Predictions of a model fitted to DFT (not simulated directly).

compound & space group & functional & rigidity modulus [GPa] \\
\hline
GaTaV & #62 & ML-r2SCAN & 97 \\